Rough figures, taken from calculations and perturbed at random

When the (Y_Hf–P_Si) defect complex in hafnon (HfO4Si) is calculated with approximate HSE, the (0/2-) transition level above the valence band is 5.65 eV.
When the (Mg_Al–C_O) defect complex in α-Al2O3 is calculated with approximate HSE (remark: C_O–Mg_Al(-3) has rearranged away from the named sites), the (2-/3-) triple acceptor level above the valence band is 4.81 eV.